Compound & Space group & System & Method & Remark & Result \\
\hline
RbCuS & Pnma & substitutional vanadium on the copper site & ML-HSE & further charges may be stable & E$_{CBM}$ - E(0/+) 1.28 eV \\
K6NbSeIBr8 & P2/c & - & ML-r2SCAN + SOC & - & energy separation of the spin-split valence bands 0.00 meV \\